Q: What does ML-r²SCAN give for a-Ge0.66Ti0.17Pb0.09La0.08Ox (remark: a learned potential made the glass)?
A: The static dielectric constant is 11.

Q: What does ML-r²SCAN give for Ba3Sn3Sb4 (Cm)?
A: The ΔHf is -0.7 eV per atom.

Q: What does ML-r²SCAN+rVV10 give for Fr5AgBr4 (#139)?
A: The me* is 0.5 m_e.

Task: estimate the ML-r²SCAN result for GaGeSi2N5 (P21/c).
Answer: ion-clamped dielectric constant 4.4

Q: What does ML-r²SCAN+rVV10 give for an AgMg (110)/WO3 (−101) stack (remark: this method failed a lab check)?
A: The work of separation W_sep is 1.4 J/m².

Q: What does ML-r²SCAN+rVV10 give for a-Si0.9Mg0.06Sc0.04Ox (remark: a learned potential made the glass)?
A: The material density is 2.3 g/cm^3.

Q: What does ML-r²SCAN+rVV10 with HSE06 band edges give for a Ge-on-Mg antisite (GeMg) in MgBeGe2As4 (#82) (remark: further charges may be stable)?
A: The trap level Et − Ev (+/0) is 1.1 eV.

Task: estimate the ML-r²SCAN result for SmAc3Be4O10 (P1).
Answer: ΔHf -3.4 eV per atom

Task: estimate the ML-r²SCAN result for the interchange of one Bi atom and one Y atom in Y3Bi5O12 (#19) (charge: 0).
Answer: energy required to interchange two atoms on nearby lattice sites 0.9 eV

Q: What does ML-r²SCAN+rVV10 with HSE06 band edges give for Fm-3m LaH2(111) on F-43m GaP(110) (remark: this method failed a lab check)?
A: The ΦBn is 1.1 eV.

Task: estimate the ML-r²SCAN+rVV10 result for Na2CuSbTe4 (#121).
Answer: incompressibility 26 GPa

Task: estimate the ML-r²SCAN result for the (10-11) surface of LaScGa4 (P6/mmm).
Answer: work function Φ 3.7 eV